Predictions of a model fitted to DFT for materials that may not exist (not calculations):

| formula | functional | remark | bond length (mean) [angstrom] |
|---|---|---|---|
| amorphous Ag18Se63S19 | ML-r²SCAN+rVV10 | a learned potential made the glass | 2.502 |